Estimates from a network trained on simulations for real and hypothetical materials (not simulated directly):

ML-r²SCAN run on orthorhombic ZrAu6In (space group Pmm2, #25) finished: colour CIELAB (L*) = 81
ML-r²SCAN run on orthorhombic Ge3Bi2Te (space group Cmcm, #63) finished: colour CIELAB (L*) = 87
ML-r²SCAN run on cubic Ca2MgIn (space group Fm-3m, #225) finished: colour CIELAB (L*) = 83
ML-r²SCAN run on BScZr (space group P-62m) finished: colour CIELAB (L*) = 76
ML-r²SCAN run on Ti3AgZn4 (space group P1) finished: colour CIELAB (L*) = 78
ML-r²SCAN run on tetragonal Zr2MnPd (space group P4/mmm, #123) finished: colour CIELAB (L*) = 79
ML-r²SCAN run on Sc2GaC (space group R-3m) finished: colour CIELAB (L*) = 75
ML-r²SCAN run on monoclinic Pd2IrFe8 (space group C2/m, #12) finished: colour CIELAB (L*) = 80
ML-r²SCAN run on orthorhombic Zr3Ge13 (space group Amm2, #38) finished: colour CIELAB (L*) = 83
ML-r²SCAN run on tetragonal Ca2PtNi3In4 (space group P-4m2, #115) finished: colour CIELAB (L*) = 81
ML-r²SCAN run on NiRuP2 (space group Pmn21) finished: colour CIELAB (L*) = 76
ML-r²SCAN run on ScAgTe2Au3O3 (space group P3m1) finished: colour CIELAB (L*) = 62
ML-r²SCAN run on orthorhombic Sr2VSnRh (space group Fdd2, #43) finished: colour CIELAB (L*) = 74
ML-r²SCAN run on hexagonal LiTi2Zn3 (space group P6_3/mmc, #194) finished: colour CIELAB (L*) = 79
ML-r²SCAN run on tetragonal Y2Rh4GaSn (space group P4/mmm, #123) finished: colour CIELAB (L*) = 75
ML-r²SCAN run on Sr2SnSbN (space group P4/mmm) finished: colour CIELAB (L*) = 77